Estimates from a network trained on simulations for materials that may not exist

Cu15Ti2Mg3Si3 in P-1, #2 by ML-r2SCAN => Young's modulus 156 GPa
GaMnTaN in P-3m1, #164 by ML-r2SCAN => Young's modulus 258 GPa